1. amorphous 50.6SiO2·34.5BaO·11.5Y2O3·3.4B2O3: ML-r²SCAN with HSE06's shift (remark: a learned potential made the glass; this method failed a lab check) predicted Tauc gap 6.09 eV
2. Cmcm Zr3AlN(001) on F-43m ZnS(110): ML-r²SCAN+rVV10 with HSE06 band edges (remark: this method failed a lab check) electron barrier 0.98 eV
3. Cd2GeP4 (Pnma), (121) surface, from the bulk band edges: ML-DFT-r2SCAN ionization potential 5.13 eV
4. amorphous HfO2 with a Pt3Sr overlayer: ML-DFT-r2SCAN (remark: a learned potential made the glass; this method failed a lab check) effective work function 3.91 eV
5. Au2Nb2Pt (Immm): ML-DFT-r2SCAN plasma frequency 4.89 eV
6. Bi2Ni3Sc(11-3) slab (C2/m): ML-DFT-r2SCAN adsorption energy of CO by r2SCAN -1.81 eV
7. β-Al1.25Ga0.75O3/β-Al0.75In0.25GaO3 on β-Al0.5In0.25Ga1.25O3(010): an ML model of a dielectric-dependent hybrid + SOC (remark: this method failed a lab check) electron barrier from the first layer into the second -0.75 eV
8. BFN2Sr2 (Pnma), Si dopant on a N site: ML-DD-RSH-CAM (remark: further charges may be stable) transition level above valence band (0/-1) 2.85 eV